Surrogate-model predictions

Formula & Functional & Remark & Work per unit area to separate the interface into two free surfaces [J/m^2] \\
\hline
V$_{2}$B$_{3}$(010) on a MgAl$_{2}$C$_{2}$(0001) substrate & ML-estimated r2SCAN+rVV10 & this method failed a lab check: work of separation & 3.12 \\